# Properties predicted by machine learning (not calculations)

ML-r2SCAN+rVV10 gives a (101)-oriented surface of monoclinic MgZn2Te3 (Cc, No. 9) (from the bulk band edges) an IP of 5.60 eV.
ML-HSE06 gives a (10-1)-oriented surface of monoclinic Pb2S3 (P2_1/m, No. 11) (from the bulk band edges) an IP of 5.34 eV.